ML-r²SCAN+rVV10 gives Sc2SmTe4 in R-3m a modulus of rigidity (G) of 17.8 GPa. ML-r²SCAN with HSE06's shift gives amorphous In67Si23Al10 oxynitride with 18% N (remark: a learned potential made the glass; this method failed a lab check) an estimated Tauc gap of 2.63 eV. ML-DFT-r2SCAN predicts that monoclinic TaPdTe2(010) in P2_1/c has a work function of 4.59 eV. ML-r²SCAN+rVV10 gives cubic Ca3InSbTe3 in Pm-3m an estimated E_g of 0.00 eV.